* (001)-oriented tetragonal La2Pd4Si3Zn surface in P-4m2: an ML model of the study of adsorption in HSE06+D4 (starting from r2SCAN's structures) HSE06-D4 adsorption energy of CO -1.48 eV
* (10-14)-oriented trigonal Ag4Al3InNb6Po6Sb4 surface in P-3m1: an ML model of the study of adsorption in HSE06+D4 (starting from r2SCAN+rVV10's structures) HSE06-D4 adsorption energy of CO -1.82 eV
* (11-21)-oriented hexagonal BPt2Yb surface in P6222: an ML model of the study of adsorption in HSE06+D4 (starting from r2SCAN+rVV10's structures) hydrogen adsorption energy E_ads at the HSE06-D4 level -0.93 eV
* (110)-oriented orthorhombic PdSn3Y4 surface in Pmm2: ML-RPBE DFT-RPBE adsorption energy E_ads of H -0.53 eV